Surrogate-model predictions

At the ML-predicted HSE06 level, the nearest-neighbour configuration of the Cu interstitial and substitutional Ta on the Hf site in monoclinic HfO2 (remark: shallow levels aren't counted) shows a transition level for +3/+2 relative to the VBM of 2.09 eV.
According to ML-estimated HSE06, substitutional Ge on the Ga sublattice next to a K interstitial in wurtzite GaN (space group P63mc) (remark: shallow levels aren't counted) has a thermodynamic +2/0 level above the valence band of 3.15 eV.